{"formula": "double-layer RuS2Cl2", "xc": "ML-r2SCAN+rVV10", "remark": "this method failed a lab check", "separation work [J/m²]": 0.251}
{"formula": "orthorhombic Mg2Rh3Pt", "sg": "Cmmm, No. 65", "xc": "ML-r2SCAN", "predicted VBM–CBM gap [eV]": 0.00}
{"formula": "trigonal Ba3Hf4Ta4O21", "sg": "P3c1, No. 158", "xc": "ML-r2SCAN", "static dielectric constant ε0": 42.5}
{"formula": "monoclinic CuInSe2", "sg": "C2/m, No. 12", "case": "selenium vacancy, growth conditions most conducive to defect formation", "xc": "ML-r2SCAN with HSE06 band edges", "remark": "further charges may be stable", "formation energy for EF in the middle of the band gap [eV]": 1.58}
{"formula": "cubic germanium telluride (110) with a PdCoO2(0001) overlayer", "xc": "ML-r2SCAN+rVV10 with HSE06 band edges", "remark": "this method failed a lab check", "n-type Schottky barrier [eV]": 0.32}
{"formula": "rhombohedral K2Sm2SeS3", "sg": "R-3m, No. 166", "case": "(10-14) surface", "xc": "ML-r2SCAN+rVV10", "surface energy σ [J/m²]": 0.55}
{"formula": "monoclinic Cs3SbS4·H2O", "sg": "P21/c, No. 14", "xc": "ML-r2SCAN+rVV10", "modulus of elasticity in shear [GPa]": 7.3}
{"formula": "a-In11Ga4Te85 (at.%)", "xc": "ML-r2SCAN with HSE06's shift", "remark": "a learned potential made the glass; this method failed a lab check", "predicted optical gap E_opt from Tauc extrapolation [eV]": 0.62}
{"formula": "Mn9Al2Sb4CN2", "sg": "P4132", "xc": "ML-r2SCAN", "compression modulus [GPa]": 78}
{"formula": "amorphous SiPOxNy (Si:P = 76:24, O:N = 49:51)", "xc": "ML-r2SCAN", "remark": "a learned potential made the glass", "static relative permittivity εr": 6.23}
{"formula": "monoclinic Sb4AuTe2Se", "sg": "P2/m, No. 10", "xc": "ML-r2SCAN+rVV10", "plasma frequency [eV]": 6.63}
{"formula": "calcium sulfide (100)/4H silicon carbide (11-20)", "xc": "ML-r2SCAN+rVV10 with HSE06 band edges", "valence band offset ΔEv (positive if lower in the substrate) [eV]": -1.05}